Q: What does ML-r²SCAN+rVV10 give for the (110) surface of Sc6AlIn3Ga2Sb12 in P-43m (from the bulk band edges)?
A: The E_vac − E_VBM is 4.74 eV.

Q: What does ML-r²SCAN give for CuMgInS3 in C2221?
A: The clamped-ion permittivity ε∞ computed with the r2SCAN functional is 6.22.

Task: estimate the ML-r²SCAN result for Pb4WI2O6 in P-1 (remark: without LO-TO splitting).
Answer: ω_max(Γ) 817 cm-1

Q: What does ML-r²SCAN+rVV10 give for a neutral missing Te atom (V_Te) in KBa6PbBi3Te3 in R3 (Te-rich)?
A: The defect formation enthalpy ΔHf is 4.34 eV.

Task: estimate the ML-HSE06+D3 result for Cu2CdSiTe4 in I-42m.
Answer: static relative permittivity 11.0

Task: estimate the ML-r²SCAN result for the (100) surface of PuCo2B2 in I4/mmm.
Answer: E_surf 2.32 J/m²

Q: What does ML-r²SCAN+rVV10 give for orthorhombic Pd2B(010) covered by tetragonal NbAs(001) (remark: this method failed a lab check)?
A: The ideal work of separation is 3.63 J/m².

Q: What does ML-r²SCAN give for the (111) surface of Sr6Mg23Bi in Fm-3m?
A: The E_surf is 0.66 J/m².

Q: What does ML-r²SCAN with hybrid band edges give for the a-HfO1.22N0.52/Ge7Sn interface (remark: a learned potential made the glass; this method failed a lab check)?
A: The electron barrier height is 2.42 eV.

Task: estimate the ML-r²SCAN+U result for Bi2MnF12 in P1.
Answer: effective mass of electrons 4.7 m0

Q: What does ML-r²SCAN+rVV10 give for MnTlTe3 in Cmc21 (remark: without LO-TO splitting)?
A: The ω_max(Γ) is 199 cm-1.

Q: What does ML-r²SCAN+rVV10 give for TiSb2O7 in Pnma?
A: The estimated electronic band gap is 2.23 eV.

Q: What does ML-HSE06 give for BaBe8C3N2 in P-3m1?
A: The estimated electronic band gap is 1.03 eV.

Q: What does ML-r²SCAN+rVV10 give for NH4ZnBr3 in P1?
A: The hole effective mass mp* is 2.79 m0.

Task: estimate the ML-r²SCAN+rVV10 result for a Cd(0001) contact to ML MoS2.
Answer: Wad (unrelaxed) 0.49 J/m²

Q: What does ML-r²SCAN+rVV10 give for amorphous Ni65Zr23Si6Al6 oxide (remark: a learned potential made the glass)?
A: The density ρ is 5.20 g cm⁻³.

Task: estimate the ML-r²SCAN result for a dilute Mn solute in Ir in Fm-3m.
Answer: ΔH_sol (elemental solute reference) -0.92 eV

Q: What does ML-r²SCAN give for MgAg2Au5 in I4/mmm?
A: The bare plasma frequency ωpl is 7.36 eV.

Q: What does ML-r²SCAN+rVV10 give for the (001) surface of PdNiTe4 in P21/c?
A: The work function Φ is 4.81 eV.

Task: estimate the ML-r²SCAN result for the (110) surface of ZnGa2SnP4 in Cmc21.
Answer: E_vac − E_VBM 5.43 eV

Q: What does ML-r²SCAN give for Zn7Al3 in C2/m?
A: The bare plasma frequency ωpl is 9.84 eV.

Task: estimate the ML-r²SCAN result for CuOsF6 in I41/a.
Answer: enthalpy of formation -1.83 eV/atom

Task: estimate the ML-r²SCAN result for the (001) surface of Y2ZnAl2 in C2/m.
Answer: work function Φ 3.56 eV

Q: What does ML-HSE06 give for Sr2Ge4Ir3Rh3 in P-4m2?
A: The estimated electronic band gap is 0.00 eV.

Task: estimate the ML-r²SCAN result for the largely disordered Ru3Lu–a-ZrO2 interface, with 4.5 O/nm² at the interface (remark: a learned potential made the glass; this method failed a lab check).
Answer: effective work function 4.12 eV

Q: What does ML-r²SCAN+rVV10 give for Ca2H2IBr in P4mm?
A: The hole effective mass mp* is 1.02 m0.

Task: estimate the ML-r²SCAN result for YAu4Cu6 in P-6m2.
Answer: enthalpy of formation -0.19 eV/atom

Q: What does ML-r²SCAN give for an isolated Ag solute atom in fcc Co?
A: The ΔH_sol (elemental solute reference) is 1.72 eV.

Q: What does ML-r²SCAN+rVV10 give for rhombohedral SnSb2Te4(0001) covered by trigonal ZrS2(0001) (remark: this method failed a lab check)?
A: The ideal work of separation is 0.26 J/m².

Q: What does ML-r²SCAN+rVV10 give for the (As_Ga + Ga_As) defect complex in Ga4AsP3 in Amm2 (charge: 0)?
A: The formation energy of a close antisite pair is 2.92 eV.

Task: estimate the ML-r²SCAN result for Pd5Pt6Mg in Immm.
Answer: bulk modulus K 212 GPa

Q: What does ML-r²SCAN with HSE06 band edges give for a missing Sc atom (V_Sc) in YScO2S in P21/m (in the growth that favours it most) (remark: further charges may be stable)?
A: The midgap formation energy is 2.72 eV.